Estimates, from a fitted model

For each compound: ML-estimated bandgap [electron volts]; ML-estimated volume per atom [Å³]; ML-estimated bulk modulus K [GPa]
Ga2Cu0.8Ag0.2S3.5: 2.41 20 68
Ag0.3Rb0.7Cl: 4.56 31 19.7
In2CuSe4: 0.98 26 38.0
HgCl1.8Br0.2: 3.93 28 16.9
AgGaPbS1.5Se1.5: 1.72 24 38.7
Na0.75Li0.25BH4: 7.59 9.5 18.1
Tl2Cu3Sn2Te7: 0.46 30 31.9
InTb2S4Cl: 2.21 22 67
Nd0.1Gd0.9H2NO5: 4.89 10.2 57
TmC4NCl10: 5.19 25 9.9
Mg(AgS)2: 1.94 19.1 66
Rb4Te0.6P3Pd3S11.4: 1.81 27 15.5
Sb1.63Bi0.37S3: 1.42 24 32.4
Sr2Ni0.95Mg0.05WO6: 3.19 12.2 154
Rb5Ti5.9Co0.1AgSe27: 1.11 28 21.2
LiEu2CCl3O2 (#227): 2.24 18.4 42.4